These calculated values have been blurred a little, so none is exact.

Within the approximate r²SCAN+rVV10 with HSE06 band edges approximation, the valence band offset E_v(LiNbO₂) − E_v(La₄Ti₃O₁₂) for the lithium niobite (0001)/La₄Ti₃O₁₂(0001) interface takes the value about 4.0 eV.
Turning to the aluminum niobate (20-1)/tellurium(10-10) interface, the approximate r²SCAN+rVV10 with HSE06 band edges valence band offset E_v(AlNbO₄) − E_v(Te) amounts to -1.96 eV.
What does approximate r²SCAN+rVV10 with HSE06 band edges give for the valence band offset E_v(ZnS) − E_v(KNO₃) of F-43m ZnS(110) on R3m KNO3(11-20)? about 2.4 eV.
In the case of the BaO₂H₂(001)/rhombohedral germanium telluride (11-20) interface, the valence band offset E_v(BaO₂H₂) − E_v(GeTe) from approximate r²SCAN+rVV10 with HSE06 band edges is -2.13 eV.
For the AlGaAs₂(100) [zincblende (110)]/chromium nitride (100) interface, approximate r²SCAN+rVV10 with HSE06 band edges gives the valence band offset E_v(AlGaAs₂) − E_v(CrN) as 0.39 eV.
[approximate r²SCAN+rVV10 with HSE06 band edges] The valence band offset E_v(RbSmS₂) − E_v(BiNbO₄) for the RbSmS₂(10-14)/bismuth niobate (100) interface (remark: 4f levels left out) is about 1.54 eV.
If approximate r²SCAN+rVV10 with HSE06 band edges is used for P21/c As2Se3(010) on R-3c Ba3W2O9(01-12), the resulting valence band offset E_v(As₂Se₃) − E_v(Ba₃W₂O₉) is 1.25 eV.
Within approximate r²SCAN+rVV10 with HSE06 band edges, the valence band offset E_v(MgS) − E_v(Cu₂CdGeSe₄) for the magnesium sulfide (100)/copper cadmium germanium selenide (001) interface comes to -0.8 eV.
With approximate r²SCAN+rVV10 with HSE06 band edges, the valence band offset E_v(CdS) − E_v(SnO) for the cubic cadmium sulfide (100)/tin monoxide (001) interface is about -1.07 eV.
